{"compound": "Zr4In21Si4Pb3C8", "space_group": "C2/m, no. 12", "system": "(110) surface", "method": "ML-r²SCAN", "WF [eV]": 4.03}
{"compound": "ScPd3Te2", "space_group": "C2/m, no. 12", "system": "(100) surface", "method": "ML-r²SCAN", "WF [eV]": 4.68}
{"compound": "Rh2ZnIn", "space_group": "Fm-3m, no. 225", "system": "(111) surface", "method": "ML-r²SCAN", "WF [eV]": 4.42}
{"compound": "Rh5Ir2Zn", "space_group": "I4/mmm, no. 139", "system": "(107) surface", "method": "ML-r²SCAN", "WF [eV]": 5.05}